A fitted model's guesses for real and hypothetical materials (not simulated directly)

1. Nd(0001) grown on hexagonal CdSe(112̄0): ML-r2SCAN+rVV10 interface dipole Δ -0.97 eV
2. P-3m1 MgCl2(0001) on Fm-3m NiO(100): ML-r2SCAN+rVV10 interface dipole Δ -0.47 eV